Ta2MoCN2 (P3m1) was studied in ML-r²SCAN, where its λ × ρ$_{0}$ equals 43 ×10⁻¹⁶ Ω m².

Sc$_{3}$Ag$_{2}$Ga (Pm) was studied in ML-r²SCAN, where its λ × ρ$_{0}$ equals 20 ×10⁻¹⁶ Ω m².

Mg4NiAg (P4/mmm) was studied in ML-r²SCAN, where its λ × ρ$_{0}$ equals 12 ×10⁻¹⁶ Ω m².

Within ML-r²SCAN, Mg2Au4In3 (P-3m1) is found to have a λ × ρ$_{0}$ of 13 ×10⁻¹⁶ Ω m².